Properties predicted by machine learning for known or invented materials (not simulated directly)

At the ML-r²SCAN+rVV10 with HSE06 band edges level, a PdCoO2 (01-12) [R-3m]/InGaAs2 (001) [P-4m2] [zincblende (100)] Schottky contact (remark: this method failed a lab check) shows an n-SBH of 0.32 eV.
At the ML-r²SCAN+rVV10 with HSE06 band edges level, a V3B2 (110) [P4/mbm]/barium titanate (100) [P4mm] Schottky contact (remark: this method failed a lab check) shows an n-SBH of 0.20 eV.
According to ML-r²SCAN+rVV10 with HSE06 band edges, a lanthanum dihydride (111) [Fm-3m]/beryllium telluride (110) [F-43m] Schottky contact (remark: this method failed a lab check) has an n-SBH of 0.85 eV.
At the ML-r²SCAN+rVV10 with HSE06 band edges level, P63/mmc V2AlC(0001) on Fm-3m SnF3(100) (remark: this method failed a lab check) shows an n-SBH of 1.04 eV.
According to ML-r²SCAN+rVV10 with HSE06 band edges, a tungsten diboride (0001) [P63/mmc]/bismuth oxybromide (001) [P4/nmm] Schottky contact (remark: this method failed a lab check) has an n-SBH of -0.51 eV.
According to ML-r²SCAN+rVV10 with HSE06 band edges, a Nb2Se (001) [C2/m]/lutetium niobate (010) [C2/c] Schottky contact (remark: this method failed a lab check) has an n-SBH of 0.55 eV.
According to ML-r²SCAN+rVV10 with HSE06 band edges, a silver (110) [Fm-3m]/aluminum nitride (0001)A [P63mc] Schottky contact (remark: this method failed a lab check) has an n-SBH of 2.93 eV.
According to ML-r²SCAN+rVV10 with HSE06 band edges, Fm-3m Ag(111) on I4/m Ga2Te5(121) (remark: this method failed a lab check) has an n-SBH of 0.65 eV.
At the ML-r²SCAN+rVV10 with HSE06 band edges level, a PtCoO2 (0001) [R-3m]/potassium chloride (100) [Fm-3m] Schottky contact (remark: this method failed a lab check) shows an n-SBH of 1.40 eV.
At the ML-r²SCAN+rVV10 with HSE06 band edges level, a molybdenum dioxide (10-1) [P21/c]/barium molybdate (001) [I41/a] Schottky contact (remark: this method failed a lab check) shows an n-SBH of 1.75 eV.
According to ML-r²SCAN+rVV10 with HSE06 band edges, P21/c MoO2(100) on Imma NiFe2O4(100) [spinel (110)] (remark: this method failed a lab check) has an n-SBH of 1.06 eV.
At the ML-r²SCAN+rVV10 with HSE06 band edges level, P-6m2 WN(0001) on F-43m SiC(110) (remark: this method failed a lab check) shows an n-SBH of 0.45 eV.
At the ML-r²SCAN+rVV10 with HSE06 band edges level, a palladium (100) [Fm-3m]/Mg3Nb6O11 (0001) [P-3m1] Schottky contact (remark: this method failed a lab check) shows an n-SBH of 0.78 eV.
At the ML-r²SCAN+rVV10 with HSE06 band edges level, a cobalt aluminide (100) [Pm-3m]/AlGaAs2 (001) [P-4m2] [zincblende (100)] Schottky contact (remark: this method failed a lab check) shows an n-SBH of 0.96 eV.
At the ML-r²SCAN+rVV10 with HSE06 band edges level, P63/mmc Ti(10-10) on Fm-3m PbF2(110) (remark: this method failed a lab check) shows an n-SBH of 1.79 eV.
According to ML-r²SCAN+rVV10 with HSE06 band edges, P42/mnm IrO2(101) on P2/c GdTaO4(010) (remark: this method failed a lab check; 4f levels left out) has an n-SBH of 2.47 eV.
At the ML-r²SCAN+rVV10 with HSE06 band edges level, I4/mmm MoSi2(001) on Pnma NdScO3(101), fit 3 (remark: this method failed a lab check; 4f levels left out) shows an n-SBH of 2.33 eV.
According to ML-r²SCAN+rVV10 with HSE06 band edges, Fd-3m YNi2(100) on Fm-3m UN2(110) (remark: this method failed a lab check) has an n-SBH of 0.36 eV.
According to ML-r²SCAN+rVV10 with HSE06 band edges, a tantalum arsenide (001) [I41md]/Ba2NF (10-14) [R-3m] Schottky contact (remark: this method failed a lab check) has an n-SBH of 0.14 eV.
According to ML-r²SCAN+rVV10 with HSE06 band edges, a lanthanum hexaboride (111) [Pm-3m]/SrHfN2 (001) [P4/nmm] Schottky contact (remark: this method failed a lab check) has an n-SBH of 1.43 eV.
At the ML-r²SCAN+rVV10 with HSE06 band edges level, Fm-3m Ag(110) on P-3m1 CaCd2P2(0001) (remark: this method failed a lab check) shows an n-SBH of 0.98 eV.
According to ML-r²SCAN+rVV10 with HSE06 band edges, I4/mcm Mo5Si3(100) on Cmc21 Sr3Ti2O7(100) (remark: this method failed a lab check) has an n-SBH of 0.36 eV.
At the ML-r²SCAN+rVV10 with HSE06 band edges level, a titanium trialuminide (001) [I4/mmm]/sodium selenide (111) [Fm-3m] Schottky contact (remark: this method failed a lab check) shows an n-SBH of 0.26 eV.
According to ML-r²SCAN+rVV10 with HSE06 band edges, a zirconium (10-11) [P63/mmc]/Ag3PSe4 (010) [Pmn21] Schottky contact (remark: this method failed a lab check) has an n-SBH of 0.70 eV.
According to ML-r²SCAN+rVV10 with HSE06 band edges, a TiW (111) [Fd-3m] [bcc (111)]/copper aluminum oxide (10-10) [P63/mmc] Schottky contact (remark: this method failed a lab check) has an n-SBH of 1.29 eV.
At the ML-r²SCAN+rVV10 with HSE06 band edges level, P-3m1 NiTe2(0001) on P42/mnm TiO2(101) (remark: this method failed a lab check) shows an n-SBH of 0.75 eV.
According to ML-r²SCAN+rVV10 with HSE06 band edges, a tantalum hemicarbide (0001) [P-3m1]/lanthanum aluminate (0001) [R-3c] Schottky contact (remark: this method failed a lab check) has an n-SBH of 1.16 eV.
At the ML-r²SCAN+rVV10 with HSE06 band edges level, an YPt3 (110) [Pm-3m]/bismuth selenide (0001) [R-3m] Schottky contact (remark: this method failed a lab check) shows an n-SBH of -0.55 eV.
According to ML-r²SCAN+rVV10 with HSE06 band edges, I41/amd Sn(100) on F-43m BP(110) (remark: this method failed a lab check) has an n-SBH of 1.41 eV.
According to ML-r²SCAN+rVV10 with HSE06 band edges, a Sb2Te (0001) [P-3m1]/RbYO2 (10-14) [R-3m] Schottky contact, coincidence cell 2 (remark: this method failed a lab check) has an n-SBH of 3.83 eV.
According to ML-r²SCAN+rVV10 with HSE06 band edges, a Ti2GaN (10-10) [P63/mmc]/Cu2MgSiSe4 (010) [Pmn21] Schottky contact (remark: this method failed a lab check) has an n-SBH of 0.78 eV.
At the ML-r²SCAN+rVV10 with HSE06 band edges level, an iron(II,III) oxide (100) [Fd-3m]/Sr2ZnN2 (001) [I4/mmm] Schottky contact (remark: this method failed a lab check) shows an n-SBH of 0.67 eV.